ML estimates for known or invented materials.

crystal; symmetry; method; result
trigonal Sc2Te3; P-31c; ML-r²SCAN; valence-band separation Ev1 − Ev2 0.001 eV
monoclinic Zr2Mn3Ni4; C2/m; ML-r²SCAN; average acoustic velocity 3.04 km s⁻¹
tetragonal Hf4GaSnIn2; P-4; ML-r²SCAN; transverse elastic wave velocity vt 2.20 km s⁻¹
tetragonal CrNi2Cu; P4/mmm; ML-r²SCAN; spin polarisation of the current 27 %
tetragonal Cs3Li2TlMo4O16; I-42d; ML-r²SCAN; valence-band density-of-states effective mass 18.8 m_e
triclinic Sm2Ge2O7; P-1; ML-r²SCAN; birefringence 0.036
Ca8Cu2Al; C2/m; ML-r²SCAN; ρ0 × λ 30.8 ×10⁻¹⁶ Ω m²
Li3GaGeSe5; Pmmm; ML-r²SCAN+rVV10 shifted to the HSE06 gap; long-wavelength refractive index 2.40
tetragonal YLaWO6; I41/a; ML-r²SCAN; me* (DOS) 6.7 m_e
NiPdCuZn; I-4m2; ML-r²SCAN; reflectance at the dip 53.5 %
trigonal CaSrH3I; P3m1; ML-r²SCAN; me* along c 0.67 m_e
tetragonal Ca2Zn3NiSb4; P-4m2; ML-r²SCAN; reflectance at the dip 41.4 %
monoclinic Fr2WO2Cl4; P21/c; ML-r²SCAN+U; cell volume per atom 29.5 Å^3/atom
tetragonal BaLa3Mg2Ga6Ni12; P4/mmm; ML-r²SCAN; spectral reflectance R(λ) at 633 nm 57.1 %
monoclinic MgV2O4; Cm; ML-r²SCAN+U; band-gap shift per unit pressure -9 meV/GPa
monoclinic LiEuVF6; C2/c; ML-r²SCAN+U; magnetisation μ0M 0.840 T